Pd(001) bonded to Li-terminated γ-LiAlO2-type LiAlO$_{2}$(101) by ML-r²SCAN+rVV10 (remark: this method failed a lab check) => work of separation 0.86 J m-2
RuAl(110) bonded to Ti-terminated 211 MAX-type Ti$_{2}$SnC(0001) by ML-r²SCAN+rVV10 (remark: this method failed a lab check) => work of separation 4.97 J m-2
hafnium (P6$_{3}$/mmc, #194), dilute Ru impurity by ML-DFT (r2SCAN) => solution energy relative to the elemental solute 0.50 eV
lithium samarium molybdate (I$\bar{4}$, #82) by ML-DFT (r2SCAN) => m$_{e}$* 2.45 m0